Machine-learning estimates, not calculations

When the V$_\text{S}$-Al$_\text{Mo}$ associate in 2H-MoS$_2$ in P6$_3$/mmc is calculated with surrogate HSE, the E$_{bind}$ for neutral pair from neutral constituents (positive means attraction) is 0.59 eV. When the Fe$_\text{i}$-Cr$_\text{i}$ associate in diamond cubic Si is calculated with ML-estimated HSE, the E$_{bind}$ for Cr$_\text{i}^{×}$ + Fe$_\text{i}^{×}$ → (Cr$_\text{i}$-Fe$_\text{i}$)$^{×}$ (positive means attraction) is 0.56 eV. When the Cr$_\text{i}$-Ga$_\text{O}$ associate in wurtzite ZnO in P6$_3$mc is calculated with estimated HSE, the E$_{bind}$ for neutral pair from neutral constituents (positive means attraction) is 2.7 eV. When migration of the H$_\text{C}$–V$_\text{C}$ pair in TaC in Fm$\bar{3}$m (rock-salt) is calculated with ML-r²SCAN, the migration barrier is 1.93 eV.